Crystal & Space group & Case & Method & Remark & Result \\
\hline
YSc$_{3}$Zr$_{2}$B$_{6}$ & C2/m & - & ML-r²SCAN & - & colour CIELAB (L*) 70.7 \\
Sc3B2C3 & P2/m & - & ML-r²SCAN & - & interband ε2 (1.5 eV) 9.6 \\
V5Ta4Pd & P4/mmm & - & ML-r²SCAN & - & plasmonic quality −ε1/ε2 at 633 nm 0.24 \\
a-In$_{0.6}$Si$_{0.26}$Hf$_{0.14}$O$_{1.17}$N$_{0.35}$ & - & - & ML-r²SCAN+rVV10 & a learned potential made the glass & mean bond length 2.086 Å \\
CaZnCr$_{2}$O$_{8}$ & P$\bar{3}$m1 & - & ML-r²SCAN shifted to the HSE06 gap & - & refractive index at 589 nm (across c) 2.16 \\
LiAlSiO4 & I-4 & - & ML-r²SCAN & - & hole density of states mass 14.2 m_e \\
KCuUS$_{3}$ & Cmcm & - & ML-r²SCAN & - & density 5.09 g/cm³ \\
Cs48CrNa15Sb16 & I4mm & - & ML-r²SCAN & - & magnetisation 0.000 T \\
Ca$_{2}$CoCrO$_{6}$ & Fm$\bar{3}$m & - & ML-r²SCAN+U & - & vibrational free energy (200 K) 54.3 meV/atom \\
Sc2TaNi2O9 & P2/m & at 300 K & ML-r²SCAN+U & - & median lifetime (heat carriers) 8.2 ps \\
Bi4Ti3O12 & I-43d & - & ML-r²SCAN+U shifted to the HSE06 gap & - & onset of direct absorption at 1 per μm 4.82 eV \\
La2Pd3Zn & P63/mmc & - & ML-r²SCAN & - & reflectance (650 nm) 54.7 % \\
Y2Th6MnSn & P321 & - & ML-r²SCAN & - & Curie Weiss temperature -2 K \\
SrO-terminated SrTiO$_{3}$(001) covered by Sc(0001) & - & - & ML-r²SCAN+rVV10 & - & spacing 2.20 Å \\
MnOF$_{3}$ & P$\bar{1}$ & - & ML-r²SCAN+U+rVV10 shifted to the HSE06 gap & - & refractive index at long wavelengths 1.74 \\
Zr$_{4}$Mn$_{2}$Ga$_{2}$Ge$_{4}$C$_{3}$ & C2/c & - & ML-GGA-PBEsol & - & density 7.23 g/cm³ \\